Surrogate-model predictions for materials that may not exist:

We ran ML-r2SCAN+rVV10 on Na2CrSe4 [P21] and found that its Young's modulus E is 21.9 GPa.
We ran ML-HSE06 hybrid DFT on monoclinic ZnBeC2O6 [No. 15] and found that its predicted smallest direct band-gap energy Eg,dir is 6.61 eV.